Machine-learning estimates, not calculations

anatase TiO2 (space group I41/amd), Be atom at an interstitial site beside Cl at an O site
functional: estimated HSE06
binding energy of the complex formed via Cl_O(+3) + Be_i(+2) → Cl_O–Be_i(+5): -0.53 eV

wurtzite AlN (space group P63mc), Mn_Al-S_N complex
functional: surrogate HSE06
binding energy associated with Mn_Al(0) + S_N(+1) → Mn_Al–S_N(+1): 0.52 eV

zinc-blende GaAs, complex of a single Se atom replacing As and a single Cl interstitial at nearest-neighbour separation
functional: ML-predicted HSE06
binding energy, neutral complex from neutral partners: 1.24 eV

β-Ga2O3 (space group C2/m), Ga on the O sublattice immediately neighbouring the O_i defect
functional: ML-predicted HSE06
neutral binding energy: 2.6 eV

α-quartz SiO2, arsenic on the silicon site paired with interstitial nitrogen
functional: ML-HSE06
remark: shallow levels aren't counted
transition level for 0/-2 relative to the VBM: 5.89 eV

C (space group Fd-3m), Zn substituting for C and the C interstitial on neighbouring sites
functional: ML-estimated HSE06
remark: shallow levels aren't counted
transition level above valence band (-1/-2): 4.18 eV

rhombohedral LaAlO3 (space group R-3c), S on O's site next to Zn on La's site
functional: ML-HSE06
binding energy (positive if they attract) (between neutral defects): 1.67 eV

bulk 2H-MoS2, Hf in place of one Mo atom beside Ge replacing a Mo atom
functional: estimated HSE06
remark: shallow levels aren't counted
-2/-3 level, VBM-referenced: 1.2 eV